Estimated by a model fitted to DFT

With ML-HSE06, we obtain for Be on In's site next to interstitial O in bixbyite In2O3 (Ia-3) a binding energy (positive if they attract) (Be_In(-1) + O_i(0) → Be_In–O_i(-1)) of 0.8 eV.
With estimated HSE06, we obtain for a tellurium-on-oxygen substitution neighboring a zirconium-on-hafnium substitution (Te_{O}–Zr_{Hf}) in monoclinic hafnium dioxide a binding energy (positive if they attract) (Te_O(-1) + Zr_Hf(0) → Te_O–Zr_Hf(-1)) of 0.44 eV.
Calculations on an arsenic-on-indium substitution neighboring a zirconium-on-indium substitution (As_{In}–Zr_{In}) in indium(III) phosphide with surrogate HSE06 yield a binding energy (positive if they attract) (Fermi level at the valence band's top) of -0.51 eV.
With estimated HSE06, we obtain for a silicon-on-hafnium antisite defect neighboring nickel at an interstitial site (Si_{Hf}–Niᵢ) in zircon-type hafnium orthosilicate a binding energy (positive if they attract) (Si_Hf(0) + Ni_i(+3) → Si_Hf–Ni_i(+3)) of 1.67 eV.
Calculations on C on O's site next to interstitial Ni in MgO (Fm-3m) with surrogate HSE06 yield a binding energy (positive if they attract) (Fermi level at mid-gap) of 1.74 eV.
Calculations on a molybdenum-on-gallium substitution neighboring an oxygen-on-nitrogen substitution (Mo_{Ga}–O_{N}) in gallium(III) nitride with estimated HSE06 yield a binding energy (positive if they attract) (Mo_Ga(+2) + O_N(+1) → Mo_Ga–O_N(+3)) of -1.25 eV.
Calculations on Ti on Cd's site next to interstitial F in zinc-blende CdTe (F-43m) with surrogate HSE06 yield a binding energy (positive if they attract) (Ti_Cd(0) + F_i(-1) → Ti_Cd–F_i(-1)) of 0.19 eV.
Calculations on Ca on Al's site next to Mn on Al's site in wurtzite AlN (P63mc) with ML-HSE06 yield a binding energy (positive if they attract) (Fermi level at mid-gap) of -0.2 eV.
Calculations on Cu on Zr's site next to interstitial Mn in monoclinic ZrO2 (P21/c) with estimated HSE06 yield a binding energy (positive if they attract) (Fermi level at the conduction band's bottom) of 0.37 eV.
With ML-predicted HSE06, we obtain for Ca on La's site next to interstitial O in hexagonal La2O3 (P-3m1) a binding energy (positive if they attract) (Ca_La(-1) + O_i(-2) → Ca_La–O_i(-3)) of 0.11 eV.
Calculations on an indium-on-aluminum substitution neighboring a molybdenum-on-aluminum substitution (In_{Al}–Mo_{Al}) in theta-aluminium oxide with estimated HSE06 yield a binding energy (positive if they attract) (Fermi level at the valence band's top) of -0.11 eV.
With ML-estimated HSE06, we obtain for Si on Ga's site next to interstitial Cl in zinc-blende GaP (F-43m) a binding energy (positive if they attract) (between neutral defects) of 1.76 eV.
Calculations on a vacancy of O next to interstitial N in HfZrO4 (Pc) (an ordered alloy) with ML-predicted HSE06 yield a binding energy (positive if they attract) (v_O(-1) + N_i(-1) → v_O–N_i(-2)) of 1.02 eV.
With estimated HSE06, we obtain for an arsenic-on-silicon substitution neighboring a calcium-on-silicon substitution (As_{Si}–Ca_{Si}) in α-quartz silicon dioxide a binding energy (positive if they attract) (Fermi level at mid-gap) of 2.58 eV.
Calculations on a boron-on-cerium substitution neighboring chlorine at an interstitial site (B_{Ce}–Clᵢ) in ceria (cerium(IV) oxide) (Fm3̄m) with ML-HSE06 yield a binding energy (positive if they attract) (B_Ce(0) + Cl_i(+1) → B_Ce–Cl_i(+1)) of 1.77 eV.
With estimated HSE06, we obtain for a magnesium-on-zinc substitution neighboring oxygen at an interstitial site (Mg_{Zn}–Oᵢ) in zinc telluride a binding energy (positive if they attract) (Fermi level at the valence band's top) of 0.26 eV.
Calculations on a germanium-on-silicon substitution neighboring a scandium-on-silicon substitution (Ge_{Si}–Sc_{Si}) in zirconium orthosilicate (I4₁/amd) with ML-HSE06 yield a binding energy (positive if they attract) (between neutral defects) of 0.07 eV.
With surrogate HSE06, we obtain for a chlorine-on-nitrogen substitution neighboring a lithium-on-silicon substitution (Cl_{N}–Li_{Si}) in disilicon dinitride oxide (Cmc2₁) a binding energy (positive if they attract) (Cl_N(+2) + Li_Si(-1) → Cl_N–Li_Si(+1)) of 3.57 eV.
Calculations on a chlorine-on-carbon substitution neighboring an oxygen-on-silicon substitution (Cl_{C}–O_{Si}) in 3C-carborundum with ML-predicted HSE06 yield a binding energy (positive if they attract) (Cl_C(+1) + O_Si(0) → Cl_C–O_Si(+1)) of 2.9 eV.
With estimated HSE06, we obtain for N on As's site next to Zn on Ga's site in CuAu-I ordered InGaAs2 (P-4m2) (an ordered alloy) a binding energy (positive if they attract) (Fermi level at the conduction band's bottom) of 0.21 eV.
Calculations on a strontium-on-gallium substitution neighboring a gallium vacancy (Sr_{Ga}–V_{Ga}) in gallium(III) antimonide with ML-HSE06 yield a binding energy (positive if they attract) (Fermi level at the valence band's top) of 0.71 eV.
Calculations on a zinc-on-beryllium substitution neighboring a zirconium-on-beryllium substitution (Zn_{Be}–Zr_{Be}) in wurtzite beryllia (P6₃mc) with ML-predicted HSE06 yield a binding energy (positive if they attract) (Zn_Be(0) + Zr_Be(0) → Zn_Be–Zr_Be(0)) of 0.69 eV.
With estimated HSE06, we obtain for Zn on Ga's site next to interstitial vanadium (V, which isn't a vacancy) in beta-Ga2O3 (C2/m) a binding energy (positive if they attract) (between neutral defects) of 3.72 eV.
Calculations on cobalt at an interstitial site neighboring lithium at an interstitial site (Coᵢ–Liᵢ) in germanium with estimated HSE06 yield a binding energy (positive if they attract) (between neutral defects) of 0.02 eV.